A S-on-Ca antisite defect in ordered Ba0.5Ca0.5S in P-3m1, #164 was studied in ML-r²SCAN with HSE06 band edges (remark: further charges may be stable), where its acceptor level (0/−1) above Ev equals 1.8 eV.

Within ML-HSE, a F self-interstitial in Ni(PF6)F in P-1, #2 (remark: further charges may be stable) is found to have an acceptor level (0/−1) above Ev of 2.4 eV.

Bi vacancy in CsBa3PbBi in Pmc21 was studied in ML-HSE (remark: further charges may be stable), where its acceptor level (0/−1) above Ev equals 1.0 eV.

A Ti dopant on a Ta site in CdLaMgTaO6 in Pc, #7 was studied in ML-r²SCAN with HSE06 band edges (remark: further charges may be stable), where its acceptor level (0/−1) above Ev equals 1.0 eV.

A Mg dopant on an Al site in Y3Al5O12 (yttrium aluminum garnet) in Ia-3d, #230 was studied in ML-DD-RSH-CAM (remark: further charges may be stable), where its acceptor level (0/−1) above Ev equals 2.1 eV.

An In dopant on a Cd site in CdAlGeAs3 in C2, #5 was studied in ML-DD-RSH-CAM (remark: further charges may be stable), where its acceptor level (0/−1) above Ev equals 1.4 eV.

Au on Bi's site in BiAlTeO6 in P312 was studied in ML-HSE (remark: further charges may be stable), where its acceptor level (0/−1) above Ev equals 1.0 eV.

Within ML-HSE, the Sr vacancy in Sr2MgSb2 in Ibam, #72 (remark: further charges may be stable) is found to have an acceptor level (0/−1) above Ev of 0.0 eV.

Within ML-DD-RSH-CAM, a P dopant on an O site in Ba2MgTi2O7 in P1, #1 (remark: further charges may be stable) is found to have an acceptor level (0/−1) above Ev of 3.6 eV.

A N self-interstitial in MgCN2 (magnesium carbodiimide) in R-3m, #166 was studied in ML-HSE (remark: further charges may be stable), where its acceptor level (0/−1) above Ev equals 2.4 eV.

A Cl dopant on a S site in LaAsS4 in I4_1/acd, #142 was studied in ML-r²SCAN+rVV10 with HSE06 band edges (remark: further charges may be stable), where its acceptor level (0/−1) above Ev equals 1.6 eV.

A H interstitial defect in Al6C5 in C2/m, #12 was studied in ML-DD-RSH-CAM (remark: further charges may be stable), where its acceptor level (0/−1) above Ev equals 1.4 eV.